an ML model of a dielectric-dependent hybrid + SOC gives KTa0.75Nb0.25O3/PbTiO3 on BaSn0.5Ti0.5O3(001) (remark: this method failed a lab check) a conduction-band edge of PbTiO3 above that of KTa0.75Nb0.25O3 of 0.0 eV.
an ML model of a dielectric-dependent hybrid + SOC predicts that the junction between β-Ga2O3 and β-Al1.25Ga0.75O3, (−201) orientation, at the in-plane lattice constant of β-In0.25Ga1.75O3 (remark: this method failed a lab check) has a conduction-band edge of β-Al1.25Ga0.75O3 above that of β-Ga2O3 of 1.0 eV.
an ML model of a dielectric-dependent hybrid + SOC gives the junction between La0.5Y0.5ScO3 and SrSnO3, (001) orientation, at the in-plane lattice constant of La0.5Y0.5ScO3 (remark: this method failed a lab check) a conduction-band edge of SrSnO3 above that of La0.5Y0.5ScO3 of -2.6 eV.
an ML model of a dielectric-dependent hybrid + SOC gives the junction between β-In0.25Ga1.75O3 and β-Al1.25Ga0.75O3, (−201) orientation, at the in-plane lattice constant of β-Al0.75Ga1.25O3 (remark: this method failed a lab check) a conduction-band edge of β-Al1.25Ga0.75O3 above that of β-In0.25Ga1.75O3 of 1.2 eV.
an ML model of a dielectric-dependent hybrid + SOC predicts that the junction between La0.5Y0.5Al0.5In0.5O3 and BiAl0.25Sc0.75O3, (001) orientation, at the in-plane lattice constant of NdGaO3 (remark: this method failed a lab check) has a conduction-band edge of BiAl0.25Sc0.75O3 above that of La0.5Y0.5Al0.5In0.5O3 of -1.9 eV.
an ML model of a dielectric-dependent hybrid + SOC predicts that the junction between PbSnO3 and LaSc0.5Y0.5O3, (001) orientation, at the in-plane lattice constant of SrTiO3 (remark: this method failed a lab check) has a conduction-band edge of LaSc0.5Y0.5O3 above that of PbSnO3 of 3.0 eV.
an ML model of a dielectric-dependent hybrid + SOC predicts that the junction between β-AlGaO3 and β-Al0.75In0.5Ga0.75O3, (−201) orientation, at the in-plane lattice constant of β-Ga2O3 (remark: this method failed a lab check) has a conduction-band edge of β-Al0.75In0.5Ga0.75O3 above that of β-AlGaO3 of -0.6 eV.
an ML model of a dielectric-dependent hybrid + SOC gives the junction between PbSnO3 and K0.5Na0.5Ta0.25Nb0.75O3, (001) orientation, at the in-plane lattice constant of La0.5Y0.5LuO3 (remark: this method failed a lab check) a conduction-band edge of K0.5Na0.5Ta0.25Nb0.75O3 above that of PbSnO3 of -0.4 eV.
an ML model of a dielectric-dependent hybrid + SOC gives BaSn0.25Ti0.75O3/K0.5Na0.5TaO3 on SrHfO3(001) (remark: this method failed a lab check) a conduction-band edge of K0.5Na0.5TaO3 above that of BaSn0.25Ti0.75O3 of 0.3 eV.
an ML model of a dielectric-dependent hybrid + SOC predicts that the junction between Y0.5Bi0.5ScO3 and SrSnO3, (001) orientation, at the in-plane lattice constant of Sr0.5Pb0.5SnO3 (remark: this method failed a lab check) has a conduction-band edge of SrSnO3 above that of Y0.5Bi0.5ScO3 of -1.3 eV.
an ML model of a dielectric-dependent hybrid + SOC gives the junction between LaGaO3 and LaAl0.25Sc0.75O3, (001) orientation, at the in-plane lattice constant of NdScO3 (remark: this method failed a lab check) a conduction-band edge of LaAl0.25Sc0.75O3 above that of LaGaO3 of 0.8 eV.
an ML model of a dielectric-dependent hybrid + SOC gives the junction between La0.5Y0.5Al0.25Sc0.75O3 and LaScO3, (001) orientation, at the in-plane lattice constant of K0.5Ag0.5TaO3 (remark: this method failed a lab check) a conduction-band edge of LaScO3 above that of La0.5Y0.5Al0.25Sc0.75O3 of -0.1 eV.
an ML model of a dielectric-dependent hybrid + SOC predicts that the junction between SrHfO3 and PbHf0.25Ti0.75O3, (001) orientation, at the in-plane lattice constant of SrSnO3 (remark: this method failed a lab check) has a conduction-band edge of PbHf0.25Ti0.75O3 above that of SrHfO3 of -2.5 eV.
an ML model of a dielectric-dependent hybrid + SOC predicts that the junction between Ba0.5Ca0.5HfO3 and SrSnO3, (001) orientation, at the in-plane lattice constant of Sr0.5Pb0.5TiO3 (remark: this method failed a lab check) has a conduction-band edge of SrSnO3 above that of Ba0.5Ca0.5HfO3 of -1.7 eV.
an ML model of a dielectric-dependent hybrid + SOC predicts that the junction between β-In0.25Ga1.75O3 and β-Al1.5Ga0.5O3, (−201) orientation, at the in-plane lattice constant of β-Ga2O3 (remark: this method failed a lab check) has a conduction-band edge of β-Al1.5Ga0.5O3 above that of β-In0.25Ga1.75O3 of 1.2 eV.
an ML model of a dielectric-dependent hybrid + SOC gives the junction between β-Al0.5In0.25Ga1.25O3 and β-Al1.25Ga0.75O3, (−201) orientation, at the in-plane lattice constant of β-Al0.25Ga1.75O3 (remark: this method failed a lab check) a conduction-band edge of β-Al1.25Ga0.75O3 above that of β-Al0.5In0.25Ga1.25O3 of 0.8 eV.
an ML model of a dielectric-dependent hybrid + SOC gives BiGaO3/CaZrO3 on GdScO3(001) (remark: this method failed a lab check) a conduction-band edge of CaZrO3 above that of BiGaO3 of 1.8 eV.
an ML model of a dielectric-dependent hybrid + SOC gives the junction between β-Al0.75Ga1.25O3 and β-Al0.25In0.25Ga1.5O3, (010) orientation, at the in-plane lattice constant of β-In0.25Ga1.75O3 (remark: this method failed a lab check) a conduction-band edge of β-Al0.25In0.25Ga1.5O3 above that of β-Al0.75Ga1.25O3 of -0.7 eV.
an ML model of a dielectric-dependent hybrid + SOC gives β-Al0.75In0.25GaO3/β-AlGaO3 on β-Al1.25Ga0.75O3(010) (remark: this method failed a lab check) a conduction-band edge of β-AlGaO3 above that of β-Al0.75In0.25GaO3 of 0.7 eV.
an ML model of a dielectric-dependent hybrid + SOC predicts that YInO3/K0.5Na0.5Ta0.5Nb0.5O3 on KTaO3(001) (remark: this method failed a lab check) has a conduction-band edge of K0.5Na0.5Ta0.5Nb0.5O3 above that of YInO3 of -1.6 eV.
an ML model of a dielectric-dependent hybrid + SOC predicts that the junction between La0.5Y0.5Al0.75Sc0.25O3 and LaScO3, (001) orientation, at the in-plane lattice constant of PbHfO3 (remark: this method failed a lab check) has a conduction-band edge of LaScO3 above that of La0.5Y0.5Al0.75Sc0.25O3 of -0.2 eV.
an ML model of a dielectric-dependent hybrid + SOC gives the junction between AgNbO3 and CaZr0.75Ti0.25O3, (001) orientation, at the in-plane lattice constant of SrTiO3 (remark: this method failed a lab check) a conduction-band edge of CaZr0.75Ti0.25O3 above that of AgNbO3 of 1.6 eV.
an ML model of a dielectric-dependent hybrid + SOC predicts that the junction between β-Al1.5Ga0.5O3 and β-Al0.5In0.25Ga1.25O3, (010) orientation, at the in-plane lattice constant of β-Al0.75In0.25GaO3 (remark: this method failed a lab check) has a conduction-band edge of β-Al0.5In0.25Ga1.25O3 above that of β-Al1.5Ga0.5O3 of -1.2 eV.
an ML model of a dielectric-dependent hybrid + SOC gives the junction between β-Al1.5In0.5O3 and β-Al0.75Ga1.25O3, (010) orientation, at the in-plane lattice constant of β-Al0.25Ga1.75O3 (remark: this method failed a lab check) a conduction-band edge of β-Al0.75Ga1.25O3 above that of β-Al1.5In0.5O3 of 0.0 eV.